formula	space group	system	functional	remark	result
Sr<sub>2</sub>RuRhGe<sub>2</sub>	P-4m2, #115	-	ML-r2SCAN	-	bulk elastic modulus 46.3 GPa
AgCuCdGeSe<sub>4</sub>	I-4, #82	substitutional Li on the Cd site (LiCd)	ML-r2SCAN+rVV10 with HSE06 band edges	further charges may be stable	acceptor ionization energy (−/0) 0.03 eV